IrO2(101)/Zn3Mo2O9(001) by ML-r2SCAN+rVV10 (remark: this method failed a lab check) -> work of separation 1.39 J m-2
I-42d ZnCN2(100) on P6/mmm TaB2(0001) by ML-r2SCAN+rVV10 (remark: this method failed a lab check) -> work of separation 2.35 J m-2
hexagonal MoS2(0001)/RuAl(100), lattice match 2 by ML-r2SCAN+rVV10 (remark: this method failed a lab check) -> work of separation 2.40 J m-2
Fm-3m SrO(100) on Imma NiFe2O4(100) [spinel (110)] by ML-r2SCAN+rVV10 (remark: this method failed a lab check) -> work of separation 1.12 J m-2
MgRh2O4(100)/GaSb(100) by ML-r2SCAN+rVV10 (remark: this method failed a lab check) -> work of separation 2.91 J m-2
NdS(100)/Ba3In2O6(001) by ML-r2SCAN+rVV10 (remark: this method failed a lab check) -> work of separation 1.42 J m-2
CaF2(111)/SrAl4O7(110) by ML-r2SCAN+rVV10 (remark: this method failed a lab check) -> work of separation 1.26 J m-2
SnTe(100)/monoclinic BiVO4(010) by ML-r2SCAN+rVV10 (remark: this method failed a lab check) -> work of separation 0.48 J m-2
Sr3P4(100)/Zn2SnO4(001) [spinel (100)] by ML-r2SCAN+rVV10 (remark: this method failed a lab check) -> work of separation 1.53 J m-2
Pd2B(101)/Ag3Sn(001) by ML-r2SCAN+rVV10 (remark: this method failed a lab check) -> work of separation 2.22 J m-2
CdTe(110)/IrAs3(100) by ML-r2SCAN+rVV10 (remark: this method failed a lab check) -> work of separation 0.92 J m-2
Cmcm CaPtO3(010) on Imma Zn2SnO4(011) [spinel (111)] by ML-r2SCAN+rVV10 (remark: this method failed a lab check) -> work of separation 2.23 J m-2